{"compound": "Ba(110)/rhombohedral oxyfluoride-type YOF(0001) stack", "method": "ML-r2SCAN+rVV10", "remark": "this method failed a lab check", "work of interfacial separation per unit area [J/m2]": 0.40}
{"compound": "Ta(110)/BN(0001) (layered boron nitride type) stack", "method": "ML-r2SCAN+rVV10", "remark": "this method failed a lab check", "work of interfacial separation per unit area [J/m2]": 0.43}